Learned estimates of DFT results for possibly hypothetical materials (not first-principles results):

Calculations on the GaAs₀.₁₂₅P₀.₆₂₅Sb₀.₂₅/CdₓMg₁₋ₓS (x = 0.25) interface, strained to GaAs (110) with ML-HSE06+SOC (remark: this method failed a lab check) yield a valence band offset ΔE_v (positive if lower in Cd₀.₂₅Mg₀.₇₅S) of 2.29 eV.

Calculations on the Si₀.₀₉₃₇₅Ge₀.₈₄₃₇₅Sn₀.₀₆₂₅/Al₀.₂₅Ga₀.₇₅As₀.₄₃₇₅P₀.₅₆₂₅ interface, strained to AlAs₀.₄₃₇₅P₀.₅₆₂₅ (001) with ML-HSE06+SOC (remark: this method failed a lab check) yield a valence band offset ΔE_v (positive if lower in Al₀.₂₅Ga₀.₇₅As₀.₄₃₇₅P₀.₅₆₂₅) of 1.17 eV.

Calculations on the HgₓZn₁₋ₓS (x = 0.3125)/AlₓGa₁₋ₓAs (x = 0.9375) interface, strained to Al₀.₅₆₂₅Ga₀.₄₃₇₅P (110) with ML-HSE06+SOC (remark: this method failed a lab check) yield a valence band offset ΔE_v (positive if lower in Al₀.₉₃₇₅Ga₀.₀₆₂₅As) of -0.90 eV.

With ML-HSE06+SOC, we obtain for the AlₓGa₁₋ₓP (x = 0.6875)/InₓGa₁₋ₓAs (x = 0.375) interface, strained to InP (001) (remark: this method failed a lab check) a valence band offset ΔE_v (positive if lower in In₀.₃₇₅Ga₀.₆₂₅As) of -0.46 eV.

Calculations on Mg0.3125Zn0.6875O/Al0.6875Ga0.3125N on AlN(10−10) with ML-HSE06+SOC (remark: this method failed a lab check) yield a valence band offset ΔE_v (positive if lower in Al₀.₆₈₇₅Ga₀.₃₁₂₅N) of 0.38 eV.

Calculations on InP/InAs0.4375P0.5625 on InAs0.625P0.375(001) with ML-HSE06+SOC (remark: this method failed a lab check) yield a valence band offset ΔE_v (positive if lower in InAs₀.₄₃₇₅P₀.₅₆₂₅) of -0.13 eV.

With ML-HSE06+SOC, we obtain for the InₓGa₁₋ₓSb (x = 0.25)/AlAs₁₋ₓSbₓ (x = 0.875) interface, strained to Al₀.₇₅Ga₀.₂₅Sb (001) (remark: this method failed a lab check) a valence band offset ΔE_v (positive if lower in AlAs₀.₁₂₅Sb₀.₈₇₅) of 0.55 eV.

Calculations on the In₀.₉₃₇₅Ga₀.₀₆₂₅As₀.₉₃₇₅Sb₀.₀₆₂₅/In₀.₆₂₅Al₀.₃₇₅As₀.₅Sb₀.₅ interface, strained to GaSb (001) with ML-HSE06+SOC (remark: this method failed a lab check) yield a valence band offset ΔE_v (positive if lower in In₀.₆₂₅Al₀.₃₇₅As₀.₅Sb₀.₅) of -0.14 eV.

Calculations on Si0.90625Sn0.09375/In0.375Ga0.625P on Ge(110) with ML-HSE06+SOC (remark: this method failed a lab check) yield a valence band offset ΔE_v (positive if lower in In₀.₃₇₅Ga₀.₆₂₅P) of 0.48 eV.

With ML-HSE06+SOC, we obtain for the In₀.₇₅Al₀.₁₈₇₅Ga₀.₀₆₂₅As/AlₓGa₁₋ₓSb (x = 0.9375) interface, strained to GaSb (001) (remark: this method failed a lab check) a valence band offset ΔE_v (positive if lower in Al₀.₉₃₇₅Ga₀.₀₆₂₅Sb) of -0.24 eV.

Calculations on the AlₓGa₁₋ₓAs (x = 0.5)/Al₀.₅₆₂₅Ga₀.₄₃₇₅As₀.₉₃₇₅Sb₀.₀₆₂₅ interface, strained to GaAs (110) with ML-HSE06+SOC (remark: this method failed a lab check) yield a valence band offset ΔE_v (positive if lower in Al₀.₅₆₂₅Ga₀.₄₃₇₅As₀.₉₃₇₅Sb₀.₀₆₂₅) of -0.12 eV.

Calculations on the AlAs₁₋ₓPₓ (x = 0.9375)/GaAs interface, strained to GaP (001) with ML-HSE06+SOC (remark: this method failed a lab check) yield a valence band offset ΔE_v (positive if lower in GaAs) of -1.26 eV.

With ML-HSE06+SOC, we obtain for GaAs0.1875P0.8125/In0.6875Ga0.3125As0.25P0.75 on In0.5Al0.5P(001) (remark: this method failed a lab check) a valence band offset ΔE_v (positive if lower in In₀.₆₈₇₅Ga₀.₃₁₂₅As₀.₂₅P₀.₇₅) of 0.01 eV.

With ML-HSE06+SOC, we obtain for the Si₁₋ₓGeₓ (x = 0.5)/Si₁₋ₓGeₓ (x = 0.96875) interface, strained to Ge (001) (remark: this method failed a lab check) a valence band offset ΔE_v (positive if lower in Si₀.₀₃₁₂₅Ge₀.₉₆₈₇₅) of -0.27 eV.

With ML-HSE06+SOC, we obtain for the AlAs₁₋ₓSbₓ (x = 0.8125)/InₓGa₁₋ₓAs (x = 0.9375) interface, strained to In₀.₅Ga₀.₅As (001) (remark: this method failed a lab check) a valence band offset ΔE_v (positive if lower in In₀.₉₃₇₅Ga₀.₀₆₂₅As) of 0.20 eV.

Calculations on the CdS₁₋ₓSeₓ (x = 0.5)/InAs₁₋ₓPₓ (x = 0.875) interface, strained to InAs₀.₆₈₇₅P₀.₃₁₂₅ (110) with ML-HSE06+SOC (remark: this method failed a lab check) yield a valence band offset ΔE_v (positive if lower in InAs₀.₁₂₅P₀.₈₇₅) of -0.72 eV.

With ML-HSE06+SOC, we obtain for InAs0.1875P0.8125/In0.75Ga0.25As0.625P0.375 on In0.8125Al0.1875P(001) (remark: this method failed a lab check) a valence band offset ΔE_v (positive if lower in In₀.₇₅Ga₀.₂₅As₀.₆₂₅P₀.₃₇₅) of -0.20 eV.

With ML-HSE06+SOC, we obtain for the GaAs₁₋ₓPₓ (x = 0.0625)/AlAs interface, strained to InP (001) (remark: this method failed a lab check) a valence band offset ΔE_v (positive if lower in AlAs) of 0.58 eV.

Calculations on the Si₁₋ₓGeₓ (x = 0.875)/Si₀.₂₁₈₇₅Ge₀.₇₅Sn₀.₀₃₁₂₅ interface, strained to Si₀.₂₅Ge₀.₇₅ (001) with ML-HSE06+SOC (remark: this method failed a lab check) yield a valence band offset ΔE_v (positive if lower in Si₀.₂₁₈₇₅Ge₀.₇₅Sn₀.₀₃₁₂₅) of 0.02 eV.

Calculations on Ge0.96875Sn0.03125/Zn0.875Cd0.125S0.5Se0.3125Te0.1875 on Si(110) with ML-HSE06+SOC (remark: this method failed a lab check) yield a valence band offset ΔE_v (positive if lower in Zn₀.₈₇₅Cd₀.₁₂₅S₀.₅Se₀.₃₁₂₅Te₀.₁₈₇₅) of 1.53 eV.

With ML-HSE06+SOC, we obtain for MgS/Si0.96875Ge0.03125 on Si0.9375Ge0.0625(001) (remark: this method failed a lab check) a valence band offset ΔE_v (positive if lower in Si₀.₉₆₈₇₅Ge₀.₀₃₁₂₅) of -2.06 eV.

With ML-HSE06+SOC, we obtain for the InₓGa₁₋ₓAs (x = 0.5)/In₀.₇₅Al₀.₂₅As₀.₇₅P₀.₂₅ interface, strained to InP (001) (remark: this method failed a lab check) a valence band offset ΔE_v (positive if lower in In₀.₇₅Al₀.₂₅As₀.₇₅P₀.₂₅) of 0.19 eV.

Calculations on the Hg₀.₃₁₂₅Mg₀.₆₈₇₅Se₀.₁₈₇₅Te₀.₈₁₂₅/CdTe interface, strained to CdTe (001) with ML-HSE06+SOC (remark: this method failed a lab check) yield a valence band offset ΔE_v (positive if lower in CdTe) of -0.25 eV.

Calculations on the Si/InₓGa₁₋ₓAs (x = 0.375) interface, strained to InP (001) with ML-HSE06+SOC (remark: this method failed a lab check) yield a valence band offset ΔE_v (positive if lower in In₀.₃₇₅Ga₀.₆₂₅As) of 0.02 eV.